Mg₅Ag₆(011) surface (Immm, #71)
functional: an ML model of the study of adsorption in HSE06 (starting from r²SCAN's structures)
energy of adsorption of H₂O from the Heyd–Scuseria–Ernzerhof (HSE06) functional: -0.7 eV

Li₂HgGeTe₄(110) surface (I4̄, #82)
functional: an ML model of the study of adsorption in HSE06+D4 (starting from r²SCAN+rVV10's structures)
HSE06+D4 adsorption energy of sulfur: -0.1 eV

Fe₂Ti(131) surface (Cmcm, #63)
functional: an ML model of the study of adsorption in HSE06 (starting from r²SCAN's structures)
energy of adsorption of OH from the Heyd–Scuseria–Ernzerhof (HSE06) functional: -1.8 eV

SrCdB2O5 (C2), (001) surface
functional: ML-r²SCAN
E_ads of HCOO (r2SCAN): -0.1 eV

NbGaSb(110) surface (F4̄3m, #216)
functional: an ML model of the study of adsorption in HSE06 (starting from r²SCAN's structures)
energy of adsorption of OH from the Heyd–Scuseria–Ernzerhof (HSE06) functional: -1.1 eV

Au5Sb (C2/m), (40-1) surface
functional: ML-r²SCAN
adsorption energy E_ads of O at the r2SCAN level: 1.6 eV

La₄Ga(100) surface (P2/m, #10)
functional: ML-r²SCAN
adsorption energy E_ads of H at the r2SCAN level: -0.9 eV

CuNiGeO₄(001) surface (Pnma, #62)
functional: an ML model of the study of adsorption in HSE06 (starting from r²SCAN's structures)
E_ad of O using HSE06: 3.5 eV

Ba₂NiSn₆Bi₁₂Pd₁₀(001) surface (Amm2, #38)
functional: an ML model of the study of adsorption in HSE06+D4 (starting from r²SCAN's structures)
adsorption energy E_ads of OH calculated using HSE06 with the D4 dispersion correction: -0.3 eV

Mn₃VZn₄(011) surface (Pnma, #62)
functional: ML-r²SCAN
adsorption energy E_ads of O at the r2SCAN level: -1.6 eV

Pd₂AlBi(001) surface (P4/nmm, #129)
functional: ML-r²SCAN
E_ads of H₂O (r2SCAN): -0.1 eV

Ni5B2P (I4/mcm), (001) surface
functional: an ML model of the study of adsorption in HSE06+D4 (starting from r²SCAN's structures)
HSE06+D4 adsorption energy of oxygen: 0.1 eV